LuSn2 intermetallic (Cmmm), (0 1 0) facet | ML-RPBE | DFT-RPBE adsorption energy E_ads of H 0.1 eV